Machine-learning estimates, not calculations

{"formula": "zinc-blende CdTe", "sg": "F-43m", "case": "indium on the cadmium site next to nickel on the cadmium site", "xc": "ML-estimated HSE06", "binding energy for E_F pinned at the valence band's top [eV]": 0.01}
{"formula": "monoclinic HfO2", "case": "Cd-on-Hf substitution immediately neighbouring the Fe_Hf substitutional defect", "xc": "ML-estimated HSE06", "binding energy (positive if they attract) (Cd_Hf(0) + Fe_Hf(0) → Cd_Hf–Fe_Hf(0)) [eV]": 0.61}
{"formula": "periclase (MgO)", "case": "F_O substitutional defect immediately neighbouring an extra Li atom between lattice sites", "xc": "estimated HSE06", "E_B (neutral) [eV]": 0.33}
{"formula": "crystalline InGaZnO4, with Ga and Zn ordered in rows", "case": "O interstitial and a single Zn atom replacing Ga side by side", "xc": "ML-estimated HSE06", "energy lowering upon pairing, Zn_Ga(-1) + O_i(+1) → Zn_Ga–O_i(0) [eV]": 0.73}
{"formula": "diamond cubic Si", "sg": "Fd-3m", "case": "interstitial Cl atom immediately neighbouring the Zn-on-Si substitution", "xc": "estimated HSE06", "fixed-charge binding energy for Zn_Si(-2) + Cl_i(+1) → Zn_Si–Cl_i(-1) [eV]": 1.51}
{"formula": "tetragonal SrTiO3", "case": "Ge-on-Ti substitution and Li on the Ti sublattice side by side", "xc": "ML-estimated HSE06", "binding energy associated with Ge_Ti(0) + Li_Ti(-1) → Ge_Ti–Li_Ti(-1) [eV]": 0.09}
{"formula": "β-Ga2O3", "sg": "C2/m", "case": "complex of a Ga atom at an interstitial site and interstitial O", "xc": "estimated HSE06", "reaction energy gain for Ga_i(+3) + O_i(0) → Ga_i–O_i(+3) [eV]": 0.46}
{"formula": "zinc-blende GaAs", "case": "Al on Ga's site next to F on As's site", "xc": "ML-estimated HSE06", "stabilization energy of the pair in Al_Ga(0) + F_As(+2) → Al_Ga–F_As(+2) [eV]": 0.35}
{"formula": "wurtzite GaN", "sg": "P63mc", "case": "complex of F at a N site and a Ga interstitial", "xc": "surrogate HSE06", "binding energy, neutral complex from neutral partners [eV]": 1.93}
{"formula": "4H-SiC", "sg": "P63mc", "case": "Sb_Si-Cu_i pair", "xc": "ML-predicted HSE06", "binding energy of the neutral pair [eV]": 1.21}
{"formula": "Hf0.5Zr0.5O2 in hafnia's polar orthorhombic form, with Hf and Zr in alternate (001) planes", "case": "nearest-neighbor pair of Si at a Zr site and F replacing an O atom", "xc": "estimated HSE06", "binding energy (positive if they attract) (Fermi level at the host's own trapped hole's level) [eV]": -0.15}
{"formula": "fluorite CaF2", "case": "Si substituting for F with O on the F sublattice as its nearest neighbour", "xc": "ML-estimated HSE06", "Fermi-level-dependent binding energy at mid-gap [eV]": 2.86}
{"formula": "In0.5Ga0.5As, with In and Ga in alternate (001) planes (the real alloy is mostly random)", "case": "Te on As's site next to interstitial Cr", "xc": "estimated HSE06", "binding energy of the neutral pair [eV]": -0.2}
{"formula": "hexagonal La2O3", "case": "substitutional magnesium on the lanthanum sublattice paired with an extra, interstitial oxygen atom", "xc": "ML-estimated HSE06", "charge-neutral pair binding energy [eV]": 0.63}
{"formula": "zinc-blende AlAs", "case": "Cl interstitial next to a H_i interstitial", "xc": "estimated HSE06", "binding energy of the neutral pair [eV]": 2.06}
{"formula": "rhombohedral LaAlO3", "case": "one Zn atom in place of a host La atom in the first coordination shell of Zr on the La sublattice", "xc": "surrogate HSE06", "binding energy (Fermi level at mid-gap) [eV]": 0.39}
{"formula": "β-Si3N4", "sg": "P63/m", "case": "P_Si-Zr_Si complex", "xc": "ML-HSE06", "binding energy for E_F pinned at mid-gap [eV]": 0.28}
{"formula": "bixbyite In2O3", "case": "boron at an indium site paired with silicon in place of one oxygen atom", "xc": "ML-estimated HSE06", "binding energy (positive if they attract) (Fermi level at the conduction band's bottom) [eV]": 1.49}
{"formula": "α-quartz SiO2", "case": "Fe on the Si sublattice next to one N atom in an interstitial position", "xc": "surrogate HSE06", "fixed-charge binding energy for Fe_Si(-1) + N_i(0) → Fe_Si–N_i(-1) [eV]": 0.63}
{"formula": "sinoite (Si2N2O)", "case": "Ti occupying one Si site as a nearest neighbour of substitutional F on the O site", "xc": "ML-predicted HSE06", "binding energy for all-neutral constituents [eV]": 1.93}
{"formula": "α-Al2O3", "case": "1NN complex of one Mn atom in an interstitial position with an interstitial Li atom", "xc": "estimated HSE06", "binding energy of the pair in charge state 0 [eV]": 1.16}
{"formula": "diamond-cubic Ge", "case": "substitutional Re on the Ge site paired with the Sn_Ge substitutional defect at nearest-neighbour distance", "xc": "ML-predicted HSE06", "energy lowering upon pairing, Re_Ge(+3) + Sn_Ge(0) → Re_Ge–Sn_Ge(+3) [eV]": 0.09}
{"formula": "zinc-blende GaSb", "case": "complex of Ge in place of one Ga atom and In on the Ga site", "xc": "surrogate HSE06", "binding energy for Ge_Ga(+1) + In_Ga(0) → Ge_Ga–In_Ga(+1) [eV]": 0}
{"formula": "cubic BN", "case": "first-neighbour pair formed by Cu on the B sublattice and the Sr-on-B substitution", "xc": "ML-HSE06", "equilibrium binding energy at the valence band's top [eV]": 1.1}